Properties predicted by machine learning for known or invented materials

Task: estimate the ML-r²SCAN+rVV10 result for GaNbSn₂ (space group I-42d).
Answer: estimated energy band gap 0.00 eV

Q: What does ML-r2SCAN give for amorphous Ta₂₃.₆La₃.₂P₂.₇O₇₀.₅ (remark: a learned potential made the glass)?
A: The static relative permittivity is 17.3.

Q: What does ML-r²SCAN+U+rVV10 give for Mn3Bi2MoO10 (space group Cc)?
A: The estimated energy band gap is 0.81 eV.

Q: What does ML-r²SCAN with HSE06 band edges give for a substitutional Y impurity at the Tb site in FSTb (space group P4/nmm) (under the most favorable growth conditions for the defect) (remark: further charges may be stable)?
A: The defect formation enthalpy with the Fermi energy at midgap is 0.03 eV.

Q: What does ML-HSE06 give for the (111) face of AlHfO₆V (space group Pnc2) (from the bulk band edges)?
A: The E_vac − E_VBM is 8.46 eV.

Task: estimate the ML-DD-RSH-CAM with spin-orbit coupling result for Mg₂STe₂Zn (space group Cc).
Answer: estimated energy band gap 3.39 eV

Q: What does ML-r2SCAN give for amorphous Si₁₉.₅La₁₄.₉Mg₇.₁O₃₈.₆N₁₉.₉ (remark: a learned potential made the glass)?
A: The formation energy is -2.57 eV per atom.

Q: What does ML-r²SCAN+rVV10 with HSE06 band edges give for the Au(100)–single-layer GeS interface (remark: this method failed a lab check)?
A: The φ_Bn is 1.09 eV.